# Learned estimates of DFT results for known or invented materials

strontium yttrium fluoride (SrYF5) (C2/c, No. 15), yttrium-site magnesium (Mg_Y) by ML-DD-RSH-CAM (remark: further charges may be stable) -> transition level above valence band (0/-1) 3.93 eV
Al0.5625In0.4375As/Ga0.4375Al0.5625P (substrate: GaAs(110)) by ML-HSE06 + spin-orbit coupling (remark: this method failed a lab check) -> hole barrier from the first layer into the second 0.57 eV
V2Mo7 (P-3m1) by ML-r²SCAN -> shear modulus 113 GPa
bilayer Na2MgTe2O6(H2O)2 by ML-r2SCAN+rVV10 (remark: this method failed a lab check) -> work of separation 0.396 J/m²